AgTc(SO<sub>4</sub>)<sub>2</sub> [C2/m]
functional: ML-hybrid DFT (HSE06)
reflectance R (hν < E<sub>g</sub>): 0.082

ordered Ge<sub>2</sub>Sb<sub>0.75</sub>As<sub>2.25</sub> [R3]
functional: ML-hybrid DFT (HSE06)
reflectance R (hν < E<sub>g</sub>): 0.339

SrCaZnSb<sub>2</sub> [Cmc2<sub>1</sub>]
functional: ML-r2SCAN and r2SCAN+rVV10
reflectance R (hν < E<sub>g</sub>): 0.284

K2Zn2O3 [P21/c]
functional: ML-DFT (r2SCAN)
reflectance R (hν < E<sub>g</sub>): 0.089